These calculated values have been blurred a little, so none is exact

{"formula": "monoclinic HfO2", "sg": "P21/c", "case": "nearest-neighbour pair of the Y_Hf substitutional defect and an extra F atom between lattice sites", "xc": "approximate HSE06", "remark": "Y_Hf–F_i can rearrange into a lower defect; F_i can rearrange into a lower defect", "binding energy with the Fermi level at the conduction band's bottom [eV]": 0.04}
{"formula": "alpha-quartz GeO2", "case": "nearest-neighbour configuration of the Hf-on-Ge substitution and a vacancy left by a missing Ge atom", "xc": "approximate HSE06", "remark": "v_Ge can rearrange into a lower defect", "binding energy for Hf_Ge(0) + v_Ge(-1) → Hf_Ge–v_Ge(-1) [eV]": 2.27}
{"formula": "beta-Si3N4", "case": "complex of a missing N atom and a H atom at an interstitial site", "xc": "approximate HSE06", "defect-pair binding energy for v_N(-2) + H_i(-1) → v_N–H_i(-3) [eV]": 0.6}
{"formula": "low quartz (SiO2)", "case": "Zr_Si substitution beside C replacing a Si atom", "xc": "approximate HSE06", "charge-conserving binding energy for C_Si(+1) + Zr_Si(0) → C_Si–Zr_Si(+1) [eV]": 1.1}
{"formula": "silicon", "case": "complex of a platinum atom occupying a silicon site and a F_i interstitial", "xc": "approximate HSE06", "binding energy with the Fermi level at mid-gap [eV]": 0.64}
{"formula": "HfZrO4", "sg": "Pc", "case": "interstitial H next to interstitial H, an ordered alloy", "xc": "approximate HSE06", "defect-pair binding energy for H_i(-1) + H_i(+1) → H_i–H_i(0) [eV]": 0.34}
{"formula": "4H-SiC", "sg": "P63mc", "case": "As at a Si site paired with a missing Si atom", "xc": "approximate HSE06", "remark": "As_Si–v_Si can rearrange into a lower defect; v_Si can rearrange into a lower defect", "defect-pair binding energy for As_Si(+1) + v_Si(-3) → As_Si–v_Si(-2) [eV]": 1.25}
{"formula": "monoclinic ZrO2", "sg": "P21/c", "case": "Ca occupying one Zr site directly beside a vacancy on the O sublattice", "xc": "approximate HSE06", "complex binding energy for total charge 0 [eV]": 1.03}
{"formula": "wurtzite AlN", "case": "Ca_Al substitutional defect paired with Hf substituting for Al at nearest-neighbour distance", "xc": "approximate HSE06", "binding energy (positive if they attract) (Ca_Al(+1) + Hf_Al(+1) → Ca_Al–Hf_Al(+2)) [eV]": 0.06}
{"formula": "hexagonal La2O3", "case": "vacancy left by a missing La atom and Ge at a site normally held by La on neighbouring sites", "xc": "approximate HSE06", "remark": "Ge_La–v_La can rearrange into a lower defect", "binding energy (positive if they attract) (Ge_La(+1) + v_La(-3) → Ge_La–v_La(-2)) [eV]": 0.07}
{"formula": "C", "sg": "Fd-3m", "case": "B on C's site next to a vacancy of C", "xc": "approximate HSE06", "neutral binding energy [eV]": 3.33}
{"formula": "CuAu-I ordered InGaAs2", "case": "S on As's site next to Si on Ga's site, an ordered alloy", "xc": "approximate HSE06", "charge-neutral pair binding energy [eV]": -0.36}
{"formula": "HfSiO4", "sg": "I41/amd", "case": "Si on Hf's site next to a vacancy of O", "xc": "approximate HSE06", "binding energy (positive if they attract) (Si_Hf(0) + v_O(0) → Si_Hf–v_O(0)) [eV]": 0.64}
{"formula": "β-Ga2O3", "case": "Be_Ga-F_O pair", "xc": "approximate HSE06", "E_B (neutral) [eV]": 3.79}
{"formula": "bulk 2H-MoS2", "case": "C on S's site next to Ti on Mo's site", "xc": "approximate HSE06", "pair binding energy (C_S(0) + Ti_Mo(-2) → C_S–Ti_Mo(-2)) [eV]": -0.41}
{"formula": "ZnTe", "sg": "F-43m", "case": "one Al atom in place of a host Zn atom paired with a single H interstitial at nearest-neighbour distance", "xc": "approximate HSE06", "binding energy (positive if they attract) (between neutral defects) [eV]": 2.44}